Surrogate-model predictions

ML-estimated r2SCAN+rVV10 run on MAX-phase V₂GaC(0001)/hexagonal Sc₂O₂S(0001) (remark: this method failed a lab check: work of separation) finished: interfacial work of separation = 1.89 J m-2
ML-estimated r2SCAN+rVV10 run on hexagonal WSe₂(0001)/hexagonal Li₃As(101̄0) finished: interfacial work of separation = 0.36 J m-2
ML-estimated r2SCAN+rVV10 run on tetragonal AlInP₂(112) [zincblende (110)]/cubic Na₂Se(110) finished: interfacial work of separation = 0.58 J m-2
ML-estimated r2SCAN+rVV10 run on pyrite CoS₂(100)/tetragonal Pd₄Se(001) finished: interfacial work of separation = 1.87 J m-2
ML-estimated r2SCAN+rVV10 run on orthorhombic IrGe(011)/cubic AlP(100) (remark: this method failed a lab check: work of separation) finished: interfacial work of separation = 2.16 J m-2
ML-estimated r2SCAN+rVV10 run on Fm-3m PtSn2(111) on Fm-3m ZrB12(111) finished: interfacial work of separation = 1.76 J m-2
ML-estimated r2SCAN+rVV10 run on trigonal SnSe₂(0001)/tetragonal BaHI(001) finished: interfacial work of separation = 0.2 J m-2
ML-estimated r2SCAN+rVV10 run on cubic PdCu₃(100)/cubic ZrB₁₂(100) finished: interfacial work of separation = 3.8 J m-2
ML-estimated r2SCAN+rVV10 run on orthorhombic IrSi(101)/tetragonal MnO₂(110) (remark: this method failed a lab check: work of separation) finished: interfacial work of separation = 2.11 J m-2
ML-estimated r2SCAN+rVV10 run on Cmmm Nb5B6(010) on Fm-3m SrTe(100) (remark: this method failed a lab check: work of separation) finished: interfacial work of separation = 1.36 J m-2
ML-estimated r2SCAN+rVV10 run on Fdd2 Y3Ge5(001) on Fm-3m Ca(100) finished: interfacial work of separation = 1.92 J m-2
ML-estimated r2SCAN+rVV10 run on tetragonal ZrSiS(001)/tetragonal Ba₂OTe(001) (remark: this method failed a lab check: work of separation) finished: interfacial work of separation = 0.49 J m-2
ML-estimated r2SCAN+rVV10 run on cubic LaCd(100)/fcc Ni(100) finished: interfacial work of separation = 3.65 J m-2
ML-estimated r2SCAN+rVV10 run on Im-3m Ta(100) on P61 In2Se3(10-10) (remark: this method failed a lab check: work of separation) finished: interfacial work of separation = 2.83 J m-2
ML-estimated r2SCAN+rVV10 run on tetragonal CrO₂(100)/cubic RuAl(110) finished: interfacial work of separation = 2.96 J m-2
ML-estimated r2SCAN+rVV10 run on Chevrel-phase Mo₃Te₄(101̄1)/fcc Pb(111) finished: interfacial work of separation = 0.76 J m-2